Neural-network predictions for real and hypothetical materials (not calculations)

## orthorhombic Mg₃TeSe₂ (Cmc2₁)
ML-HSE results
static k value: 7.0

## cubic Sr₂MnGeO₆ (Fm-3m), neutral V_Mn defect, manganese chemical potential at its upper limit
ML-r²SCAN results
defect formation energy: 10.28 eV